| Formula | Symmetry | Method | Unscreened plasma frequency [eV] |
|---|---|---|---|
| VRuNiPt | Pmmm | ML-r²SCAN | 4.6 |
| CrTeMoP2 | Pmn21 | ML-r²SCAN | 1.7 |
| Y2Pt3CuSn4 | P-4m2 | ML-r²SCAN | 5.0 |
| CaMg9Ni3 | C2/m | ML-r²SCAN | 4.4 |
| Ag$_3$Cu$_8$Ni$_2$SbSr$_6$ | Immm | ML-r²SCAN | 3.1 |
| TaAl3FeCu3Pd3Pt5 | P1 | ML-r²SCAN | 2.9 |
| AsMnPd | P-62m | ML-r²SCAN | 3.1 |
| BeCr$_4$CuS$_8$ | F-43m | ML-r²SCAN | 1.5 |
| CuHfPdTi | P4mm | ML-r²SCAN | 3.9 |
| B$_4$Fe$_2$V | Immm | ML-r²SCAN | 3.3 |
| Sc2AuMg | P4/mmm | ML-r²SCAN | 3.9 |
| Ag$_3$Ga$_2$Nb$_2$ | C2/m | ML-r²SCAN | 4.0 |
| Co$_9$Ga$_3$La$_8$Rh$_4$ | Cm | ML-r²SCAN | 1.6 |
| GaN$_2$RhSc$_4$ | R-3m | ML-r²SCAN | 3.7 |
| TiWMoMn | F-43m | ML-r²SCAN | 5.4 |
| YGeBi | Cmcm | ML-r2SCAN+rVV10 | 5.0 |